Estimates, from a fitted model

For each compound: ML-estimated bulk modulus [gigapascals]; ML-estimated average atomic volume [Å³ per atom]; ML-estimated Debye temperature θ_D [K]
AsAgCoFe is 110 14.08 245
C2/c Zn₂FeAsO₆ is 120 11.61 440
O₀.₉₉₅Se₀.₀₀₅ is 4.4 14.14 198
CsRh3 is 74 22.2 184
cobalt iron oxide Co₂FeO is 180 10.69 395
potassium gallium tin oxide KGaSn₂O₆ is 120 13.63 442
praseodymium tin telluride Pr₂Sn₂Te₇ is 39 31.9 174
Y₄Te₃C₃N₃ is 56 20.9 244
lanthanum rhodium arsenide LaRh₄As₁₂ is 130 18.47 347
cerium rhodium phosphide CeRhP (Pnma) is 110 18.81 278
GdFe2Pd9 is 170 15.25 281
Nd₂Si₄CN₆ is 150 12.12 621
Ni₆Ge₃Bi₄O₁₈ is 110 12.25 387
niobium bromide NbBr is 38 23.4 189
zirconium boride Zr₃B₂ is 150 15.38 441
CrHF is 63 9.35 446